Estimates, from a fitted model

For each compound: ML-estimated hardness [GPa]; ML-estimated Debye temperature [K]; ML-estimated volume per atom [Å³ per atom]; ML-estimated bulk modulus B [GPa]
HfZrAl intermetallic: 7.0 288 20.5 108
cubic LaGeIr3 (Pm-3m): 5.5 253 17.49 174
niobium tantalum carbide Nb0.8Ta0.2C0.93: 16 723 11.09 305
Y0.9Pr0.1H1.88: 3.8 459 12.40 78
Nb2Si (P-3m1): 14 483 16.28 190
Er4AgCr intermetallic: 2.2 190 25.6 58
copper selenide Cu5Se3: 0.9 231 17.28 80
terbium iron silicide TbFe2Si2: 6.8 425 15.35 128